Machine-learning estimates, not calculations

{"formula": "ferroelectric orthorhombic HfO2", "case": "Se_O-N_i pair", "xc": "ML-predicted HSE06", "remark": "shallow levels aren't counted", "+2/+1 thermodynamic level (from VBM) [eV]": 1.88}
{"formula": "α-Al2O3", "case": "nearest-neighbour configuration of the Ga-on-Al substitution and a single Sc atom replacing Al", "xc": "ML-predicted HSE06", "remark": "shallow levels aren't counted", "location of ε(+1/0) above the valence band edge [eV]": 0.28}